Surrogate-model predictions

Crystal, Theory, Remark, Interfacial work of separation [J/m²]
BaNbO3 (100) (Pm-3m) covered by ScPd3 (111) (Pm-3m), surrogate r²SCAN+rVV10, -, 1.99
F-43m TbNiSb(100) on P4/nmm BaHBr(001), surrogate r²SCAN+rVV10, -, 0.84
Ibam Ti6Ge5(011) on I4/mmm Pt2Si(100), surrogate r²SCAN+rVV10, -, 3.37
TiRu (100) (Pm-3m) covered by NiSb2 (010) (Pnnm), surrogate r²SCAN+rVV10, -, 2.98
I-4 Zr3Te(101) on R3m MoS2(0001), surrogate r²SCAN+rVV10, this method failed a lab check: work of separation, 1.13
BaMoO3 (110) (Pm-3m) covered by Zr3Te (110) (I-4), surrogate r²SCAN+rVV10, -, 3.08
Mo3Te4 (01-12) (R-3) covered by LuPd (100) (Pm-3m), surrogate r²SCAN+rVV10, -, 1.84
Ho (0001) (P6_3/mmc) covered by Mo (100) (Im-3m), surrogate r²SCAN+rVV10, -, 3.78
SmSF (001) (P4/nmm) covered by Ca3Ti2O7 (100) (Cmc2_1), surrogate r²SCAN+rVV10, -, 1.02
Fm-3m Ir(100) on P6/mmm VB2(10-12), surrogate r²SCAN+rVV10, -, 5.7
Fd-3m YPt2(100) on C2/m NbTe2(20-1), surrogate r²SCAN+rVV10, -, 1.58
Pd2Si (10-10) (P-62m) covered by Pt3Te4 (0001) (R-3m), surrogate r²SCAN+rVV10, -, 1.36